Estimates, from a fitted model

Columns: ML-estimated thermal conductivity [W/(cm K)]; ML-estimated Debye temperature Θ_D [K]; ML-estimated compression modulus [gigapascals]; ML-estimated melting point T_m [kelvin]; ML-estimated highest phonon frequency [cm-1]
Ba$_{3}$EuSe$_{5}$, 0.0087 183 46 1633 197
NbPdNa, 0.367 264 90 1233 291
PrNi2Sb2, 0.163 267 90 1635 234
DyFeOSe$_{2}$, 0.0175 230 71 1413 460
VFeBi, 0.081 269 100 1338 253
FeN$_{5}$O$_{5}$, 0.0264 258 17 455 1804
AgAs$_{2}$, 0.0397 215 65 877 245
Ba$_{2}$O$_{8}$P$_{2}$Sr [P$\bar{1}$], 0.0204 381 79 1782 1066
BaPdF6, 0.0143 261 46 905 591
CrSe$_{3}$Sn, 0.0164 211 41 1118 288
Zn0.95Cd0.05SnAs2, 0.0456 279 61 1067 243
KY0.8Lu0.2F4, 0.0280 339 57 1191 449
Cr$_{3}$Ga$_{4}$Si$_{3}$, 0.0292 467 120 1173 408
Ni$_{2}$Ru, 0.61 479 240 1689 257
SiSe1.88S0.12O6, 0.0347 385 39 835 1027
Na$_{0.75}$Li$_{0.25}$NbO$_{3}$, 0.0213 488 110 1445 879
RhC$_{2.85}$N$_{0.15}$O$_{3}$, 0.0414 249 18 698 2311
PIO, 0.0301 160 13 509 920
Ca$_{0.5}$Mg$_{0.5}$Te, 0.0229 243 41 1605 240
BiSeSCl2, 0.0068 166 28 632 416
Ce$_{2}$O$_{7}$Y$_{2}$, 0.063 467 170 2569 572
Ni$_{3}$Rb$_{2}$S$_{2}$, 0.060 192 30 1053 428
MgPdY, 0.148 228 72 1264 239
Fe$_{2}$Mo$_{3}$O$_{12}$, 0.0319 339 45 1275 975
Ba10Hf3Ti3S22, 0.0059 265 58 1656 419
ClLiO$_{3}$, 0.0171 352 27 498 997
CeOS$_{2}$Sb, 0.0091 256 68 1413 481
Al$_{8}$Ho$_{2}$Rh, 0.301 440 90 1675 371
Cu$_{3}$NaTe$_{2}$, 0.0074 179 40 1028 205
CaHfS3, 0.0182 314 74 1739 380
SrSi2O5, 0.0276 554 110 1586 1136
Ba11MgGe3MoO21, 0.0121 316 80 1701 827